Surrogate-model predictions

Crystal & Space group & System & Functional & Result \\
\hline
monoclinic ZrO$_{2}$ & P2$_{1}$/c, monoclinic & La$_{Zr}$-Be$_{i}$ associate & ML-HSE06 hybrid DFT & pair binding energy (isolated defects minus complex) for E$_{F}$ at midgap 0.62 eV \\
Ge & - & In$_{Ge}$-Y$_{Ge}$ associate & ML-HSE06 hybrid DFT & pair binding energy (isolated defects minus complex) for E$_{F}$ at midgap -0.44 eV \\
Si & - & Mn$_{i}$-Mn$_{i}$ associate & surrogate HSE06 hybrid DFT & pair binding energy (isolated defects minus complex) for (Mn$_{i}$-Mn$_{i}$)$^{0}$ from Mn$_{i}^{0}$ + Mn$_{i}^{0}$ 1.13 eV \\
CdTe & - & Br$_{Te}$-Li$_{Cd}$ associate & ML-predicted HSE06 hybrid DFT & pair binding energy (isolated defects minus complex) for (Br$_{Te}$-Li$_{Cd}$)$^{0}$ from Br$_{Te}^{+1}$ + Li$_{Cd}^{-1}$ 0.61 eV \\
4H-SiC & P63mc & O on C's site next to Sb on C's site & ML-predicted HSE06 hybrid DFT & pair binding energy (isolated defects minus complex) for (O$_{C}$-Sb$_{C}$)$^{+1}$ from O$_{C}^{0}$ + Sb$_{C}^{+1}$ 1.38 eV \\
diamond (C) & - & B$_{C}$-Na$_{i}$ associate & ML-estimated HSE06 hybrid DFT & pair binding energy (isolated defects minus complex) for E$_{F}$ at the CBM 1.25 eV \\
HfO$_{2}$ & Pca2$_{1}$, orthorhombic & Te$_{O}$-Zr$_{Hf}$ associate & ML-predicted HSE06 hybrid DFT & pair binding energy (isolated defects minus complex) for (Te$_{O}$-Zr$_{Hf}$)$^{+6}$ from Te$_{O}^{+6}$ + Zr$_{Hf}^{0}$ 0.17 eV \\
zinc-blende InP & F-43m & Se on P's site next to interstitial F & ML-predicted HSE06 hybrid DFT & pair binding energy (isolated defects minus complex) for (Se$_{P}$-F$_{i}$)$^{0}$ from Se$_{P}^{+1}$ + F$_{i}^{-1}$ 0.43 eV \\
β-Si3N4 & P63/m & Ti on Si's site next to interstitial Be & surrogate HSE06 hybrid DFT & pair binding energy (isolated defects minus complex) for E$_{F}$ at the VBM 0.36 eV \\
monoclinic Ga$_{2}$O$_{3}$ & - & B$_{Ga}$-Li$_{i}$ associate & ML-estimated HSE06 hybrid DFT & pair binding energy (isolated defects minus complex) for (B$_{Ga}$-Li$_{i}$)$^{+2}$ from B$_{Ga}^{+1}$ + Li$_{i}^{+1}$ 0.16 eV \\
ZnO & - & Mg$_{Zn}$-C$_{i}$ associate & ML-estimated HSE06 hybrid DFT & pair binding energy (isolated defects minus complex) for (Mg$_{Zn}$-C$_{i}$)$^{+2}$ from Mg$_{Zn}^{0}$ + C$_{i}^{+2}$ 0.07 eV \\
2H-WSe$_{2}$ & - & C$_{W}$-F$_{i}$ associate & ML-predicted HSE06 hybrid DFT & pair binding energy (isolated defects minus complex) for (C$_{W}$-F$_{i}$)$^{-3}$ from C$_{W}^{-2}$ + F$_{i}^{-1}$ -0.62 eV \\
alpha-Al$_{2}$O$_{3}$ & R$\bar{3}$c, rhombohedral & Fe$_{Al}$-Si$_{Al}$ associate & ML-estimated HSE06 hybrid DFT & pair binding energy (isolated defects minus complex) for (Fe$_{Al}$-Si$_{Al}$)$^{+3}$ from Fe$_{Al}^{+2}$ + Si$_{Al}^{+1}$ -0.83 eV \\
GaAs & - & Mg$_{Ga}$-Cu$_{i}$ associate & ML-predicted HSE06 hybrid DFT & pair binding energy (isolated defects minus complex) for neutral defects 1.85 eV \\
GaN & - & Mo$_{Ga}$-Ga$_{i}$ associate & estimated HSE06 hybrid DFT & pair binding energy (isolated defects minus complex) for (Mo$_{Ga}$-Ga$_{i}$)$^{+1}$ from Mo$_{Ga}^{0}$ + Ga$_{i}^{+1}$ 1.58 eV \\
ZrHfO$_{4}$ & Pc, monoclinic & In$_{Hf}$-Sr$_{Zr}$ associate, modeled as an ordered alloy & ML-predicted HSE06 hybrid DFT & pair binding energy (isolated defects minus complex) for Fermi level at the host's own trapped hole's level 0.28 eV \\
InGaZnO4 & P2/m & Mg on Zn's site next to interstitial Co, an ordered alloy & ML-estimated HSE06 hybrid DFT & pair binding energy (isolated defects minus complex) for (Mg$_{Zn}$-Co$_{i}$)$^{+1}$ from Mg$_{Zn}^{0}$ + Co$_{i}^{+1}$ 0 eV \\
GaP & - & Mg$_{Ga}$-W$_{Ga}$ associate & ML-estimated HSE06 hybrid DFT & pair binding energy (isolated defects minus complex) for (Mg$_{Ga}$-W$_{Ga}$)$^{+1}$ from Mg$_{Ga}^{-1}$ + W$_{Ga}^{+2}$ 0.68 eV \\
bixbyite In$_{2}$O$_{3}$ & - & W$_{In}$-N$_{i}$ associate & estimated HSE06 hybrid DFT & pair binding energy (isolated defects minus complex) for (W$_{In}$-N$_{i}$)$^{+4}$ from W$_{In}^{+3}$ + N$_{i}^{+1}$ -0.83 eV \\
wurtzite AlN & P63mc & C on Al's site next to Sn on Al's site & ML-predicted HSE06 hybrid DFT & pair binding energy (isolated defects minus complex) for neutral defects 1.96 eV \\
rhombohedral LaAlO3 & R-3c & Cd on Al's site next to Cl on O's site & ML-predicted HSE06 hybrid DFT & pair binding energy (isolated defects minus complex) for (Cd$_{Al}$-Cl$_{O}$)$^{+1}$ from Cd$_{Al}^{0}$ + Cl$_{O}^{+1}$ 0.4 eV \\
α-SnO & P4/nmm & La on Sn's site next to a vacancy of Sn & ML-predicted HSE06 hybrid DFT & pair binding energy (isolated defects minus complex) for (La$_{Sn}$-V$_{Sn}$)$^{-1}$ from La$_{Sn}^{+1}$ + V$_{Sn}^{-2}$ 1.12 eV \\
zinc-blende ZnS & - & Hf$_{Zn}$-Se$_{S}$ associate & estimated HSE06 hybrid DFT & pair binding energy (isolated defects minus complex) for neutral defects 0.28 eV \\
GaSb & - & Be$_{Ga}$-F$_{Sb}$ associate & ML-HSE06 hybrid DFT & pair binding energy (isolated defects minus complex) for E$_{F}$ at the VBM 0.65 eV \\
fluorite CaF$_{2}$ & - & Ge$_{Ca}$-Ta$_{Ca}$ associate & ML-estimated HSE06 hybrid DFT & pair binding energy (isolated defects minus complex) for E$_{F}$ at midgap 0.69 eV \\
alpha-quartz SiO$_{2}$ & - & Se$_{O}$-Te$_{O}$ associate & ML-HSE06 hybrid DFT & pair binding energy (isolated defects minus complex) for (Se$_{O}$-Te$_{O}$)$^{0}$ from Se$_{O}^{0}$ + Te$_{O}^{0}$ 0.36 eV \\
zinc-blende SiGe & - & Ge-site Se adjacent to Ge-site vanadium, modeled as an ordered alloy & ML-predicted HSE06 hybrid DFT & pair binding energy (isolated defects minus complex) for (Se$_{Ge}$-vanadium$_{Ge}$)$^{0}$ from Se$_{Ge}^{+1}$ + vanadium$_{Ge}^{-1}$ 0.57 eV \\
wurtzite BeO & - & Zr$_{Be}$-Li$_{i}$ associate & ML-HSE06 hybrid DFT & pair binding energy (isolated defects minus complex) for (Zr$_{Be}$-Li$_{i}$)$^{+3}$ from Zr$_{Be}^{+2}$ + Li$_{i}^{+1}$ -1.3 eV \\
2H-MoS$_{2}$ & - & Mo-site Si adjacent to vanadium at an interstitial site & ML-predicted HSE06 hybrid DFT & pair binding energy (isolated defects minus complex) for (Si$_{Mo}$-vanadium$_{i}$)$^{0}$ from Si$_{Mo}^{-2}$ + vanadium$_{i}^{+2}$ 2.38 eV \\
CuAu-I ordered InGaAs2 & P-4m2 & Li on In's site next to Zr on In's site, an ordered alloy & estimated HSE06 hybrid DFT & pair binding energy (isolated defects minus complex) for E$_{F}$ at the VBM 0.37 eV \\
cassiterite (SnO$_{2}$) & - & Mg$_{Sn}$-Cl$_{i}$ associate & estimated HSE06 hybrid DFT & pair binding energy (isolated defects minus complex) for (Mg$_{Sn}$-Cl$_{i}$)$^{0}$ from Mg$_{Sn}^{-1}$ + Cl$_{i}^{+1}$ 1.89 eV \\
fluorite CeO2 & - & Fe on Ce's site next to interstitial Ni & ML-estimated HSE06 hybrid DFT & pair binding energy (isolated defects minus complex) for E$_{F}$ at midgap 1.34 eV \\